Surrogate-model predictions

At the ML-estimated HSE06 level, C interstitial migration in diamond-cubic elemental silicon in Fd-3m (charge state +2) shows a migration barrier of 0.83 eV.
At the estimated r²SCAN level, Se migration by the interstitial mechanism in BN in P63/mmc (hexagonal, charge +1) shows a migration barrier of 0.28 eV.
At the estimated HSE06 level, Ga interstitial migration in bulk 2H-tungsten(IV) sulfide in P63/mmc (charge state -1) shows a migration barrier of 1.21 eV.
According to surrogate r²SCAN, Sn migration by the interstitial mechanism in AlAs in F-43m (zinc-blende, charge +1) has a migration barrier of 1.22 eV.
At the estimated HSE06 level, Ni interstitial migration in monoclinic zirconium(IV) oxide in P21/c (charge state +3) shows a migration barrier of 3.24 eV.
According to ML-r²SCAN, diffusion of the B_Ni-v_Ni complex in fluorite-type nickel disilicide in Fm-3m has a migration barrier of 2.71 eV.
At the ML-predicted HSE06 level, Ag migration by the vacancy mechanism in GaP in F-43m (zinc-blende, on Ga's site, paired with a vacancy of Ga, charge -5) shows a migration barrier of 2.05 eV.
According to surrogate r²SCAN, diffusion of the Cr_C-v_C complex in 4H-carborundum in P63mc (charge state 0) has a migration barrier of 4.46 eV.
According to estimated r²SCAN, Ni interstitial migration in zircon-type ZrSiO4 in I41/amd (charge state +1) has a migration barrier of 0.37 eV.
According to ML-predicted r²SCAN, Re interstitial migration in θ-aluminum(III) oxide in C2/m (charge state 0) has a migration barrier of 0.63 eV.
At the estimated r²SCAN level, Ag interstitial migration in diamond-cubic carbon in Fd-3m (charge state 0) shows a migration barrier of 1.76 eV.
According to surrogate HSE06, diffusion of the S_O-v_O complex in rutile tin(IV) oxide in P42/mnm (charge state 0) has a migration barrier of 3.25 eV.
At the ML-HSE06 level, Zr migration by the vacancy mechanism in CdTe in F-43m (zinc-blende, on Cd's site, paired with a vacancy of Cd, charge 0) shows a migration barrier of 1.39 eV.
At the surrogate r²SCAN level, Mo interstitial migration in bixbyite diindium trioxide in Ia-3 (charge state +4) shows a migration barrier of 1.61 eV.
At the ML-predicted r²SCAN level, Ta interstitial migration in ordered crystalline indium gallium zinc oxide in P2/m (charge state +1) shows a migration barrier of 1.05 eV.
According to surrogate r²SCAN, diffusion of the Ta_Ga-v_Ga complex in β-gallium sesquioxide in C2/m (charge state -1) has a migration barrier of 2.72 eV.
According to ML-r²SCAN, In interstitial migration in monoclinic hafnium(IV) oxide in P21/c (charge state +3) has a migration barrier of 2.51 eV.
According to ML-estimated r²SCAN, diffusion of the F_Se-v_Se complex in zinc-blende ZnSe in F-43m (charge state -1) has a migration barrier of 2.31 eV.
At the ML-r²SCAN level, Pt interstitial migration in rock-salt magnesium monoxide in Fm-3m (charge state 0) shows a migration barrier of 0.87 eV.
At the ML-r²SCAN level, Be migration by the vacancy mechanism in Sc2O3 in Ia-3 (bixbyite, on Sc's site, paired with a vacancy of Sc, charge -4) shows a migration barrier of 1.92 eV.
According to ML-predicted r²SCAN, Lu interstitial migration in bulk 2H-tungsten(IV) selenide in P63/mmc (charge state +3) has a migration barrier of 1.58 eV.
According to ML-estimated HSE06, W interstitial migration in α-quartz germanium(IV) oxide in P3121 (charge state +6) has a migration barrier of 1.54 eV.
At the ML-predicted r²SCAN level, diffusion of the Zn_Ti-v_Ti complex in anatase titanium(IV) oxide in I41/amd (charge state -6) shows a migration barrier of 2.05 eV.
According to surrogate r²SCAN, diffusion of the Br_O-v_O complex in tetragonal tin(II) oxide in P4/nmm (charge state +1) has a migration barrier of 2.07 eV.
At the estimated r²SCAN level, diffusion of the S_Ti-v_Ti complex in rock-salt titanium(IV) carbide in Fm-3m shows a migration barrier of 4.84 eV.
According to ML-estimated r²SCAN, diffusion of the As_Zr-v_Zr complex in rock-salt zirconium(III) nitride in Fm-3m has a migration barrier of 2.96 eV.
According to ML-estimated HSE06, Fe migration by the vacancy mechanism in BeO in P63mc (wurtzite, on Be's site, paired with a vacancy of Be, charge -1) has a migration barrier of 2.21 eV.
At the estimated r²SCAN level, diffusion of the Se_Ni-v_Ni complex in fcc nickel in Fm-3m shows a migration barrier of 1.25 eV.
According to ML-estimated r²SCAN, Sn migration by the interstitial mechanism in YF3 in Pnma (orthorhombic, charge +4) has a migration barrier of 2.19 eV.
At the ML-estimated HSE06 level, Hf interstitial migration in zinc-blende ZnTe in F-43m (charge state +2) shows a migration barrier of 1.58 eV.
According to ML-r²SCAN, Si interstitial migration in fluorite-type calcium difluoride in Fm-3m (charge state +2) has a migration barrier of 1.72 eV.
According to estimated r²SCAN, diffusion of the Na_N-v_N complex in rock-salt titanium(III) nitride in Fm-3m has a migration barrier of 3.59 eV.